Rough figures, taken from calculations and perturbed at random

crystal & space group & case & theory & result \\
\hline
diamond-cubic Ge & Fd-3m & Sb on Ge's site next to a vacancy of Ge & approximate HSE & transition level ε(-2/-3) measured from the VBM 0.76 eV \\
polar orthorhombic hafnium(IV) oxide & Pca2$_{1}$, no. 29 & nearest-neighbor $\mathrm{Y_{Hf}}$–$\mathrm{Zr_{Hf}}$ pair & approximate HSE & transition level ε(+1/0) measured from the VBM 0.55 eV \\
theta-aluminum(III) oxide & - & point defect $\mathrm{N_{O}}$ & approximate HSE & transition level ε(+2/+1) measured from the VBM 0.71 eV \\